# A fitted model's guesses for materials that may not exist (not calculations)

trigonal Hf3FeSnN3 in P-31c, No. 163 by ML-r2SCAN meta-GGA → reflectance (633 nm) 52 %